{"compound": "Ca4ScPt4", "space_group": "P-3m1", "method": "ML-DFT-r2SCAN", "bulk modulus [GPa]": 63}
{"compound": "F-43m cadmium sulfide (110)/F-43m beryllium sulfide (100)", "method": "ML-r2SCAN+rVV10", "remark": "this method failed a lab check", "work of separation [J/m²]": 0.61}
{"compound": "orthorhombic CuSc2As", "space_group": "Cmcm, #63", "method": "ML-DFT-r2SCAN", "formation energy [eV/atom]": -0.90}
{"compound": "InGaAs (In content 56.25%)/Al0.5625Ga0.4375As0.375Sb0.625 on GaP(001)", "method": "ML-HSE06+SOC", "remark": "this method failed a lab check", "electron barrier from the first layer into the second [eV]": 0.19}
{"compound": "amorphous boron tin oxide (Sn/(B+Sn) = 0.5)", "method": "ML-DFT-r2SCAN", "remark": "a learned potential made the glass", "static dielectric constant": 9.5}
{"compound": "rhombohedral ZnGeC", "space_group": "R-3m, #166", "method": "ML-DFT-r2SCAN", "formation energy [eV/atom]": 0.23}
{"compound": "rhombohedral PtRh4Mn5", "space_group": "R-3m, #166", "system": "(01-15) face", "method": "ML-DFT-r2SCAN", "work function [eV]": 4.26}
{"compound": "Mg3Se2S", "space_group": "I-4m2", "method": "ML-DFT-r2SCAN", "electronic permittivity by r2SCAN": 4.09}